Crystal  Symmetry  Theory  Bulk modulus B0 [GPa]
Zr4Nb7InS10  P2, No. 3  ML-DFT-r2SCAN  111
TaNi2Zn  Fm-3m, No. 225  ML-DFT-r2SCAN  210
Fe2Zn3Ag  P-3m1, No. 164  ML-DFT-PBEsol  134
Cs4Te3SeO2  P2_1, No. 4  ML-r2SCAN+rVV10  16.0